Estimates, from a fitted model

# ML-estimated band gap [eV]; ML-estimated Young's modulus [gigapascals]
HCaN = 3.3 78
potassium indium aluminum sulfide (KIn$_{0.83}$Al$_{0.17}$S$_{2}$) = 3.1 31.6
calcium tantalum nickel oxide (Ca$_{2}$Ta$_{2}$Ni$_{2}$O$_{9}$) = 3.3 190
magnesium rhenium bismuth phosphide (Mg$_{3}$ReBi$_{2}$P$_{3}$) = 0.45 85
Cs$_{3}$Pb$_{2}$P$_{5}$Se$_{18}$ = 1.9 20.2
Zn$_{0.1}$Cu$_{0.9}$BiSO = 1.1 85
Ge$_{0.95}$Si$_{0.05}$O$_{2}$ = 5.0 96
Pr$_{3}$AsO$_{7}$ = 4.4 148